compound	functional	energy per unit interface area [J m-2]
CdZnTe2(001)/ZrVSi interface	ML-r2SCAN	0.3
diamond(001)/CuS2 interface	ML-r2SCAN	3.6
Si(111)/AuSn interface, with segregated Ga	ML-r2SCAN	0.5
Rh3Te2 on AlGaSb2(110)	ML-r2SCAN	-0.1
TaAl3 on ZnO(0001)	ML-r2SCAN	-3.4
MnAlGe on ZnTe(110)	ML-r2SCAN	1.5
4H-SiC(000-1)/FeB4 interface	ML-r2SCAN	1.9
GaN(000-1)/ErPt3 interface	ML-r2SCAN	1.2